Machine-learning estimates, not calculations

* 4H-SiC, interstitially diffusing N in the -3 charge state: estimated r2SCAN migration barrier 2.59 eV
* BN in F-43m, diffusing Cr interstitials carrying total charge +1, zinc-blende: surrogate r2SCAN rate-limiting migration barrier 2 eV
* β-Ga2O3, Pd interstitial [+4]: ML-estimated r2SCAN activation energy for migration 1.4 eV
* Al2O3 in R-3c, Na_Al-V_Al pair [-5], corundum: estimated r2SCAN migration barrier 2.49 eV
* HfO2 in P21/c, Si on O moving with a neighbouring V_O carrying total charge 0, monoclinic: ML-predicted r2SCAN migration barrier 2.86 eV
* HfZrO4, Cu in interstitial configuration in the +1 charge state, ordered ferroelectric: ML-HSE06 migration barrier 1.2 eV
* C in Fd-3m, interstitial Ag diffusion, diamond-cubic, charge +2: ML-estimated r2SCAN migration barrier 2.26 eV
* TiO2 in I41/amd, Mn in interstitial configuration in the +1 charge state, anatase: ML-estimated r2SCAN energy barrier for diffusion (excluding formation) 0.96 eV
* Si in Fd-3m, -1 state of interstitially diffusing Cu, diamond-cubic: ML-predicted r2SCAN migration energy 0.48 eV